Q: What does ML-HSE06+SOC give for the In0.375Al0.625P–GaAs heterointerface (substrate: GaAs0.875P0.125(001)) (remark: this method failed a lab check)?
A: The conduction band discontinuity ΔEc (positive if higher in GaAs) is 0.0 eV.

Q: What does ML-HSE06+SOC give for the In0.5Ga0.5P–ZnS0.125Se0.875 heterointerface (substrate: GaAs(001)) (remark: this method failed a lab check)?
A: The conduction band discontinuity ΔEc (positive if higher in ZnS0.125Se0.875) is 0.0 eV.